1. BaSrOCl2 in C2/m: ML-r2SCAN0 (remark: without LO-TO splitting) highest-frequency Γ mode without LO–TO splitting 469 cm⁻¹